Approximate values from a learned model:

Cu2HgSiSe3S (space group Cm, #8), point defect Al_{Si} by ML-r2SCAN with HSE06 band edges (remark: further charges may be stable) → (-/0) defect level above the top of the valence band 0.03 eV
Rb2GeO3 (space group P212121), N on O's site by ML-hybrid DFT (HSE06) (remark: further charges may be stable) → (-/0) defect level above the top of the valence band 2.70 eV
ordered Ga0.5Al0.5Sb (space group R3m, #160), point defect Sn_{Sb} by ML-r2SCAN+rVV10 with HSE06 band edges (remark: further charges may be stable) → (-/0) defect level above the top of the valence band 0.02 eV
SrY2Nb2O9 (space group Cmc21, #36), point defect V_{Nb} by ML-DD-RSH-CAM (remark: further charges may be stable) → (-/0) defect level above the top of the valence band 2.51 eV